A fitted model's guesses for real and hypothetical materials (not first-principles results).

compound & method & density [g/cm³] \\
\hline
a-Ge$_{0.48}$Y$_{0.32}$La$_{0.2}$O$_{1.74}$ & an ML model of a learned potential & 4.8 \\